Output of a DFT surrogate for real and hypothetical materials.

formula  symmetry  theory  normal-incidence reflectivity from ε_∞
β-ZnMoO4  -  ML-HSE06  0.142
Na2Ti6O13  C2/m  ML-r2SCAN  0.135